Formula & Space group & Functional & Electronic permittivity \\
\hline
AgB$_2$BaO$_6$ & C2/c, No. 15 & ML-HSE06 & 6.1 \\